Estimated by a model fitted to DFT

We ran estimated HSE06 on a nitrogen atom occupying a phosphorus site next to a V_P vacancy in zinc-blende InP and found that its energy gain upon N_P(0) + v_P(+1) → N_P–v_P(+1) is 0.14 eV. We ran ML-estimated HSE06 on the first-neighbour pair formed by Mg occupying one In site and Ga at a site normally held by Zn in crystalline InGaZnO4, with Ga and Zn ordered in rows and found that its fixed-charge binding energy (q = 0) is 0.35 eV. We ran surrogate HSE06 on C on O's site next to P on Al's site in α-Al2O3 and found that its complex binding energy, C_O(+4) + P_Al(+2) → C_O–P_Al(+6) is -1.74 eV. When S on the O site beside a Nb atom occupying an In site in bixbyite In2O3 is calculated with ML-HSE06, the energy lowering upon pairing, Nb_In(+2) + S_O(+2) → Nb_In–S_O(+4) is -1.12 eV.